The numbers that follow are not calculations or measurements: all are machine-learned estimates of what the specified method would give. Some random noise has been added.

Based on surrogate hybrid DFT (HSE06), the incremental interstitial binding energy for α-Ge containing interstitial sulfur attached to the P3V complex (remark: all defects neutral) is estimated at 1.86 eV.
Here the neutral-interstitial binding energy for interstitial gold bound to the vacancy-centred Te4V cluster in diamond cubic silicon is given by surrogate hybrid DFT (HSE06) as 1.0 eV.
Within the surrogate hybrid DFT (HSE06) approximation, the E_bind (neutral defects, isolated defects minus complex) for interstitial vanadium adjacent to interstitial vanadium in zinc blende SiGe (ordered alloy) takes the value 1.09 eV.
Note on nickel at an interstitial site bound to the vacancy-dopant cluster P4V in diamond cubic silicon (#227): trap binding energy (last interstitial only, all species neutral, positive if trapped) with surrogate hybrid DFT (HSE06) is about 3.1 eV.
We report the surrogate hybrid DFT (HSE06) binding energy of the added interstitial for the copper interstitial attached to the vacancy-dopant cluster NV in silicon (remark: all defects neutral) as 3.45 eV.
Checked the surrogate hybrid DFT (HSE06) binding energy (positive if they attract) (between neutral defects) for interstitial Al next to interstitial Hf in diamond cubic Si (Fd-3m) and got about 1.2 eV.
Turning to a chromium substitutional next to a tungsten substitutional in diamond-cubic germanium (Fd-3m), the surrogate hybrid DFT (HSE06) binding energy Eb (positive if bound) for neutral pair from neutral constituents amounts to 1.68 eV.
Surrogate hybrid DFT (HSE06) | Ba on Si's site next to Sr on Ge's site in zinc-blende SiGe (F-43m, an ordered alloy) | binding energy (positive if they attract) (between neutral defects) | 2.4 eV
Surrogate hybrid DFT (HSE06) predicts the association energy (neutral defects, energy released on pairing) for a nearest-neighbor C_i–Y_Ge pair in germanium (Ge) to be 2.5 eV.
We report the surrogate hybrid DFT (HSE06) pair binding energy for neutral pair from neutral constituents (energy cost of separating the pair) for a Ga_Si-Pd_Si pair in Si-I as about 0.39 eV.
The surrogate hybrid DFT (HSE06) functional places the trapping energy (energy released when the neutral cluster binds one more neutral interstitial) for an extra copper atom between lattice sites attached to a vacancy whose nearest neighbours include two Te in diamond cubic silicon at about 3.0 eV.
If surrogate hybrid DFT (HSE06) is used for a defect pair of substitutional Li and a Ni interstitial defect in Si-I, the resulting binding energy (positive if they attract) (between neutral defects) is about 2.8 eV.
Surrogate hybrid DFT (HSE06) association energy (positive if bound) for neutral defects for Co on Ge's site next to interstitial N in zinc-blende SiGe (F-43m, an ordered alloy): 1.37 eV.
Evaluating the pair binding energy (energy cost of separating the pair) for neutral defects for Crᵢ-Znᵢ in zinc blende SiGe (F-43m, an ordered alloy) with surrogate hybrid DFT (HSE06) gives about 1.29 eV.
For the F-Mo pair (F(Ge)–Mo(i)) in α-germanium, surrogate hybrid DFT (HSE06) gives the pairing energy (> 0 is attractive) for neutral defects as 2.3 eV.
For the trap binding energy (last interstitial only, all species neutral, positive if trapped) of diamond cubic elemental silicon (Fd-3m) containing a single carbon interstitial attached to the C4V cluster, surrogate hybrid DFT (HSE06) yields 2.9 eV.
Going by surrogate hybrid DFT (HSE06), the binding energy (positive if they attract) (between neutral defects) for Pt on Ge's site next to interstitial B in diamond-cubic Ge (Fd-3m) should be 2.0 eV.
For a complex of a Na substitutional on Ge and a Si vacancy (Na<sub>Ge</sub>–V<sub>Si</sub>) in zinc-blende Si<sub>0.5</sub>Ge<sub>0.5</sub> (atomically ordered alloy), we find the surrogate hybrid DFT (HSE06) binding energy E<sub>b</sub> (positive if bound) for neutral defects to be 2.82 eV.
